# Neural-network predictions (not calculations)

With ML-r²SCAN+rVV10, we obtain for GeAsBS4 (P2_1, monoclinic) a vibrational free energy at 200 K of 32.0 meV/atom.